Surrogate-model predictions

ML-predicted r2SCAN+rVV10 predicts that Cu (100) (Fm-3m) on a Cs2TeCl6 (100) (Fm-3m) substrate (remark: this method failed a lab check: work of separation) has a separation work of 0.35 J/m². ML-predicted r2SCAN+rVV10 predicts that Pm-3m TiRe(110) on I-42m V3S(100) has a separation work of 4.74 J/m². ML-predicted r2SCAN+rVV10 predicts that TmTl (100) (Pm-3m) on a MgSc2S4 (100) (Fd-3m) substrate (remark: this method failed a lab check: work of separation) has a separation work of 2.07 J/m². ML-predicted r2SCAN+rVV10 gives P213 PtAl(110) on I-42d CuInS2(101) (remark: this method failed a lab check: work of separation) a separation work of 1.56 J/m². ML-predicted r2SCAN+rVV10 gives P4/mmm TiAl(110) on Pa-3 CuS2(100) a separation work of 3.73 J/m². ML-predicted r2SCAN+rVV10 gives Cu2SnTe3 (010) (Imm2) on a MgF2 (110) (P42/mnm) substrate (remark: this method failed a lab check: work of separation) a separation work of 0.22 J/m². ML-predicted r2SCAN+rVV10 predicts that LaSb (100) (Fm-3m) on a SiC2N4 (110) (Pn-3m) substrate (remark: this method failed a lab check: work of separation) has a separation work of 0.44 J/m². ML-predicted r2SCAN+rVV10 predicts that Cu(111) on PtCoO2(01−12) (delafossite structure) (remark: this method has passed no lab check, and failed one on pairs that react) has an ideal work of separation (W_sep) of 2.24 J/m². ML-predicted r2SCAN+rVV10 gives Fm-3m CdF2(110) on Fm-3m PbSe(110) a separation work of 0.69 J/m². ML-predicted r2SCAN+rVV10 predicts that PtCoO2 (0001) (R-3m) on a W (110) (Pm-3n) substrate has a separation work of 7.01 J/m². ML-predicted r2SCAN+rVV10 predicts that Hf (10-10) (P63/mmc) on a ScB2 (11-20) (P6/mmm) substrate has a separation work of 4.14 J/m². ML-predicted r2SCAN+rVV10 predicts that Fm-3m Pb(100) on P42/mnm RuIn3(101) (remark: this method failed a lab check: work of separation) has a separation work of 1.32 J/m². ML-predicted r2SCAN+rVV10 gives V (110) on top of VB (101) (remark: this method has passed no lab check, and failed one on pairs that react) an ideal work of separation (W_sep) of 5.33 J/m². ML-predicted r2SCAN+rVV10 predicts that F-43m BP(110) on Immm CsS(101) has a separation work of 0.35 J/m². ML-predicted r2SCAN+rVV10 gives Fm-3m NiSi2(111) on Fd-3m Bi2Ru2O7(111) a separation work of 3.5 J/m². ML-predicted r2SCAN+rVV10 predicts that Ag2MoO4 (110) (Fd-3m) on a Mg2Si (110) (Fm-3m) substrate has a separation work of 1.74 J/m². ML-predicted r2SCAN+rVV10 predicts that Bi2TeO6 (010) (Cmce) on a Bi2SiO5 (110) (Cmc21) substrate has a separation work of 0.73 J/m². ML-predicted r2SCAN+rVV10 predicts that R-3m MgB9N(0001) on P-31m SrSb2O6(11-20) has a separation work of 3.27 J/m². ML-predicted r2SCAN+rVV10 gives Fm-3m MgS(100) on Fm-3m KBr(110) a separation work of 0.26 J/m². ML-predicted r2SCAN+rVV10 predicts that AlGa3N4 (010) (Cm) [wurtzite (11-20)] on a CdCN2 (01-12) (R-3m) substrate has a separation work of 0.92 J/m². ML-predicted r2SCAN+rVV10 predicts that ZrNi3 (0001) (P63/mmc) on a CoSn2 (100) (I4/mcm) substrate has a separation work of 2.62 J/m². ML-predicted r2SCAN+rVV10 gives ZrPtGe (100) (Pnma) on a LaRu2 (100) (Fd-3m) substrate a separation work of 3.74 J/m². ML-predicted r2SCAN+rVV10 gives ScAl3 (111) (Pm-3m) on a Ta2Ni (110) (I4/mcm) substrate a separation work of 4.51 J/m². ML-predicted r2SCAN+rVV10 predicts that FePd (001) (P4/mmm) on a VRh3 (110) (Pm-3m) substrate has a separation work of 5.42 J/m².